Q: What does ML-r2SCAN meta-GGA give for a neutral vacant nitrogen site (Va_N) in N3NaZr2 in Cmcm, #63 (at the N-rich extreme)?
A: The formation energy E_f is 2.80 eV.

Q: What does ML-r2SCAN+rVV10 with HSE06 band edges give for hexagonal Ho(10-11) on a zircon-type HfSiO4(100) substrate (remark: this method failed a lab check; 4f levels left out)?
A: The Φ_Bn is 1.71 eV.

Q: What does an ML model of a learned potential give for amorphous As87Sc13 oxide?
A: The density is 3.53 g cm⁻³.

Q: What does ML-r2SCAN meta-GGA give for the Al–Ga exchange defect in ordered Ga0.75Al0.25N in P-43m, #215 (charge: 0)?
A: The defect formation energy E_form of a closely spaced antisite pair is -0.02 eV.

Q: What does ML-r2SCAN meta-GGA give for BaCa2V3Ga9Ni9 in R-3m?
A: The B_0 is 91 GPa.

Task: estimate the ML-r2SCAN meta-GGA result for Eu2Au4In3Sn in P-31m.
Answer: ω_p 3.90 eV

Task: estimate the ML-r2SCAN meta-GGA result for the (131) surface of ScZr2 in Cmcm.
Answer: ΔE_F* (r2SCAN) -3.21 eV

Q: What does ML-r2SCAN+rVV10 give for AgCe2Cs2S6 in C2/m, #12?
A: The hole effective mass m_p* is 3.8 mₑ.